Approximate values from a learned model for known or invented materials.

ML-r²SCAN run on cubic CoFeRh4Se8 in F-43m, (Co_Fe + Fe_Co) defect complex, charge: 0 finished: energy to exchange two nearby atoms = 0.1 eV
ML-r²SCAN run on cubic TaFe2 in Fd-3m, (Fe_Ta + Ta_Fe) defect complex, charge: 0 finished: energy to exchange two nearby atoms = 0.8 eV
ML-r²SCAN run on tetragonal Pd15CuBi4 in P4/mmm, (Cu_Pd + Pd_Cu) defect complex, charge: 0 finished: energy to exchange two nearby atoms = 0.1 eV
ML-r²SCAN run on tetragonal Nb5Bi3 in I4/mcm, (Bi_Nb + Nb_Bi) defect complex, charge: 0 finished: energy to exchange two nearby atoms = 2.2 eV
ML-r²SCAN run on orthorhombic Y3Fe2Si3 in Cmcm, (Fe_Si + Si_Fe) defect complex, charge: 0 finished: energy to exchange two nearby atoms = 1.9 eV
ML-r2SCAN+U run on Ba10Zn2Cd3Mo5O30 in Fm-3m, Mo and Cd on each other's sites, charge: 0 finished: energy to exchange two nearby atoms = 1.8 eV
ML-r2SCAN+rVV10 run on monoclinic IrS2 in P2_1, (Ir_S + S_Ir) defect complex, charge: 0 finished: energy to exchange two nearby atoms = 4.1 eV
ML-r²SCAN run on orthorhombic Mn6CoGe in Amm2, (Mn_Ge + Ge_Mn) defect complex, charge: 0 finished: energy to exchange two nearby atoms = 0.5 eV
ML-r²SCAN run on trigonal NaScZr2B5 in P-3m1, (Na_B + B_Na) defect complex, charge: 0 finished: energy to exchange two nearby atoms = 4.5 eV
ML-r²SCAN run on LaOF in R-3m, F and O on each other's sites, charge: 0 finished: energy to exchange two nearby atoms = 0.5 eV
ML-r²SCAN run on monoclinic Na3NbO4 in C2/c, (Na_Nb + Nb_Na) defect complex, charge: 0 finished: energy to exchange two nearby atoms = 2.4 eV
ML-r²SCAN run on chalcopyrite BeSnP2, (Sn_Be + Be_Sn) defect complex, charge: 0 finished: energy to exchange two nearby atoms = 1.4 eV
ML-r²SCAN run on monoclinic KV24W2 in Cm, interchange of one V atom and one W atom, charge: 0 finished: energy to exchange two nearby atoms = -0.3 eV
ML-r²SCAN run on orthorhombic Mo4SiC2 in Cmcm, (Si_Mo + Mo_Si) defect complex, charge: 0 finished: energy to exchange two nearby atoms = 3.3 eV
ML-r²SCAN run on CoSbWSe2 in P21/m, W and Sb on each other's sites, charge: 0 finished: energy to exchange two nearby atoms = 4.2 eV
ML-r2SCAN+rVV10 run on In7AlP8 in F-43m, Al and In on each other's sites, charge: 0 finished: energy to exchange two nearby atoms = -0.2 eV
ML-r2SCAN+U run on ErAsO4 in I41/amd, As and Er on each other's sites, charge: 0 finished: energy to exchange two nearby atoms = 5.6 eV
ML-r²SCAN run on cubic WGe in P2_13, (Ge_W + W_Ge) defect complex, charge: 0 finished: energy to exchange two nearby atoms = 2.7 eV
ML-r²SCAN run on cubic FeNi3 in Pm-3m, (Fe_Ni + Ni_Fe) defect complex, charge: 0 finished: energy to exchange two nearby atoms = 0.6 eV
ML-r²SCAN run on tetragonal NH4In4I5 in P-4, (I_In + In_I) defect complex, charge: 0 finished: energy to exchange two nearby atoms = 2.5 eV
ML-r²SCAN run on tetragonal Ba4Ca8Bi6N3 in I4/mmm, (Bi_Ca + Ca_Bi) defect complex, charge: 0 finished: energy to exchange two nearby atoms = 4.0 eV
ML-r2SCAN+U run on Ba4Mg4O11 in Cmmm, Mg and Ba on each other's sites, charge: 0 finished: energy to exchange two nearby atoms = 3.0 eV
ML-r2SCAN+rVV10 run on cubic MgZn3S4 in P-43m, (Zn_Mg + Mg_Zn) defect complex, charge: 0 finished: energy to exchange two nearby atoms = -0.1 eV
ML-r²SCAN run on tetragonal W5Cr4Al4 in I4/m, (W_Cr + Cr_W) defect complex, charge: 0 finished: energy to exchange two nearby atoms = 0.0 eV